This document contains no calculations or measurements, only machine-learned estimates of what each named method would give. Some random noise has been added.

Within the surrogate r2SCAN approximation, the best-site segregation energy for S on a host lattice site at the Si(001) face beneath a layer of ScB2 (remark: an idealized interface) takes the value -3.0 eV.
We report the surrogate r2SCAN interface segregation energy (referenced to the dopant inside the semiconductor, negative if the best interface site attracts it) for substitutional N on the Si site at the plane of contact between Be and SiGe(001) (remark: an idealized interface) as -2.4 eV.
At the surrogate r2SCAN level, the dopant segregation energy (positive if the dopant prefers the semiconductor interior to every interface site) for one Bi atom in place of a host Si atom at the buried interface of amorphous Zr0.7La0.3O1.85-covered Si(001) (remark: an idealized interface; a learned potential made the glass) is about -0.4 eV.
Note on the Se_Si substitutional defect at the plane of contact between Nb3Ga2 and Si(110) (remark: an idealized interface): interface segregation energy (referenced to the dopant inside the semiconductor, negative if the best interface site attracts it) with surrogate r2SCAN is -1.99 eV.
The entry for an interstitial Ag atom placed at the YSn3-on-SiGe(001) interface (remark: an idealized interface) records the surrogate r2SCAN segregation energy (negative when the best interface site is more stable than a site inside the semiconductor) as about -2.2 eV.
If surrogate r2SCAN is used for one vanadium atom in an interstitial position at the Si(110) face beneath a layer of MoN (remark: an idealized interface), the resulting bulk-to-interface segregation energy is about -1.32 eV.
When an extra N atom between lattice sites at the interface of YNi on Ge(110) (remark: an idealized interface) is treated with surrogate r2SCAN, the interfacial segregation energy is -3.44 eV.
Modelling Bi occupying one Ge site at the Ge(001) face beneath a layer of Ag3Sn (relaxed from COD 9011118) (remark: an idealized interface) with surrogate r2SCAN, one finds that the dopant segregation energy (positive if the dopant prefers the semiconductor interior to every interface site) is -1.3 eV.
In the case of one Nb atom in an interstitial position located at the SiGe(001)/Hf2Ga boundary (remark: an idealized interface), the bulk-to-interface transfer energy (dopant energy at the best interface site minus that in the semiconductor) from surrogate r2SCAN is about -2.9 eV.
The surrogate r2SCAN result for the bulk-to-interface segregation energy of an interface between amorphous Zr0.9Y0.1O1.95 and Si(001) containing an interstitial Zn atom (remark: an idealized interface; a learned potential made the glass) is about -1.2 eV.
Result for an interstitial Ni atom where NbS meets Si(001) (remark: an idealized interface), surrogate r2SCAN level, dopant segregation energy: -1.6 eV.
Next is Mg substituting for Si at the Si(111) face beneath a layer of Bi (arsenic type) (remark: an idealized interface), where surrogate r2SCAN puts the minimum segregation energy (interface minus semiconductor interior, at the most favourable site) at about -1.6 eV.
Within the surrogate r2SCAN approximation, the energy of segregation (dopant at the optimal interface site minus dopant in the semiconductor) for a single N interstitial placed at the LaSn3-on-Si(110) interface (remark: an idealized interface) takes the value -3.3 eV.
